Surrogate-model predictions

estimated r2SCAN predicts that Fe migration by the vacancy mechanism in TaC (Fm-3m) (rock-salt, on C's site, paired with a vacancy of C) has a migration barrier of 4.23 eV.
ML-estimated HSE06 predicts that a complex of Sb on the C site and a Na interstitial (Sb<sub>C</sub>–Na<sub>i</sub>) in 4H-carborundum has a binding energy (positive if they attract) (Fermi level at the valence band's top) of -0.17 eV.
surrogate HSE06 predicts that interstitial H next to interstitial K in wurtzite GaN (P63mc) has a binding energy (positive if they attract) (between neutral defects) of 1.66 eV.
ML-predicted HSE06 predicts that La on Ga's site next to Sr on Ga's site in β-Ga2O3 (C2/m) has a binding energy (positive if they attract) (Fermi level at mid-gap) of 0.12 eV.
surrogate HSE06 gives a complex of Mo on the Si site and Re on the Si site (MoSi–ReSi) in sinoite (disilicon dinitride oxide) (remark: shallow levels aren't counted) a transition level above valence band (0/-1) of 4.37 eV.
ML-HSE06 predicts that a complex of Ag on the Al site and Li on the Al site (AgAl–LiAl) in aluminium nitride (AlN) has a binding energy (positive if they attract) (Ag_Al(-2) + Li_Al(-2) → Ag_Al–Li_Al(-4)) of -1.84 eV.
ML-estimated HSE06 predicts that a complex of B on the Zr site and a N interstitial (B<sub>Zr</sub>–N<sub>i</sub>) in m-zirconium(IV) oxide (remark: shallow levels aren't counted) has a transition level above valence band (+3/+2) of 0.74 eV.
ML-estimated r2SCAN predicts that Pd migration by the interstitial mechanism in HfO2 (P21/c) (monoclinic, charge +3) has a migration barrier of 3.51 eV.